In place of calculations or measurements, all entries below give a machine-learned model's estimate of what the named method would yield. Some random noise has been added.

Result for TiN(001) on TiSi2(001) (C49 structure) with C at an areal density of 6.3 nm^-2 where the two meet (remark: not checked against measurements), ML-estimated r2SCAN level, interfacial work of separation: about 0.6 J/m2.
Based on ML-estimated r2SCAN, the relaxed film-substrate work of separation for the Sr(001)/Ti-ended Ti5Si3(0001) (Mn5Si3 structure) stack with 9.1e14 Cr atoms per square centimetre between the layers (remark: not checked against measurements) is estimated at about 1.6 J/m².
As for the Ag(111)/fluorite-type CoSi2(111) stack with 4.7 atoms/nm² of C between the layers (remark: not checked against measurements), the relaxed interfacial work of separation with ML-estimated r2SCAN comes out at 1.2 J/m².
The table lists the ML-estimated r2SCAN work of separation for a layer of Ga(010) on a substrate of MgF2(100) (rutile structure) with 1.09 ML of C sandwiched between them (remark: not checked against measurements) as 0.2 J/m2.
We consider a film of Rh(111) on calcite-type CaCO3(10-14) with O at a dose of 1.2e15 cm^-2 at the interface (remark: this method failed a lab check: a work of adhesion's change between two substrates), for which the ML-estimated r2SCAN+rVV10 interfacial work of separation is 0.4 J/m².
Going by ML-estimated r2SCAN, the relaxed work of adhesion for TiN(001) on CaF2(110) (fluorite structure) with Mn at an areal density of 2.4 nm^-2 trapped beneath the film (remark: not checked against measurements) should be about 0.76 J/m².
Entry for AlF3(01-12) (rhombohedral trifluoride structure) coated with Cu(111), with H impurities at 8.3e14 cm⁻² at the boundary (remark: not checked against measurements): ML-estimated r2SCAN relaxed interfacial work of separation = 0.37 J/m².
This section concerns Mg(0001)/anti-rutile-type Ti2N(111) with 11.7 atoms of Cr per square nanometre between film and substrate (remark: not checked against measurements), whose relaxed work of separation in ML-estimated r2SCAN is 2.5 J/m2.
For Co(0001) bonded to delafossite-type PdCoO2(01-12) with F impurities at 7.3e14 cm⁻² in between (remark: this method has passed no lab check, and failed one on pairs that react), ML-estimated r2SCAN+rVV10 gives the separation energy per unit area (after relaxation, impurity kept on the side that minimizes the energy) as about 0.8 J/m².
Evaluating the relaxed separation energy per unit area for Mg(0001) deposited over an amount of F equivalent to 2/3 ML on W-ended CuAl2-type W2B(001) (remark: this method has passed no lab check, and failed one on pairs that react) with ML-estimated r2SCAN+rVV10 gives about 2.4 J/m².
The work of separation (relaxed, with the impurity staying on whichever surface gives the lower energy) for the TiN(001)/Ni2B(101) (CuAl2 structure) interface after the addition of an amount of N equivalent to 1/4 ML (remark: this method has passed no lab check, and failed one on pairs that react), according to ML-estimated r2SCAN+rVV10, is 1.5 J/m².
ML-estimated r2SCAN+rVV10 predicts the relaxed separation work for a layer of Ag(111) on a substrate of pseudobrookite-type Ta3N5(110) with N at 3.6 atoms per nm² sandwiched between them (remark: this method failed its lab check) to be about 1.0 J/m2.
Evaluating the interfacial work of separation (both surfaces relaxed, impurity retained by the one that binds it more strongly) for SrO-ended cubic perovskite-type SrTiO3(001) covered first with C at a coverage of 0.42 ML and then with Ag(111) (remark: not checked against measurements) with ML-estimated r2SCAN gives 1.1 J/m².
According to ML-estimated r2SCAN, the relaxed separation energy per unit area for Ta(110) deposited over an amount of C equivalent to 0.40 ML on Mn5Si3-type Ti5Si3(10-10) (remark: not checked against measurements) equals 3.9 J/m2.
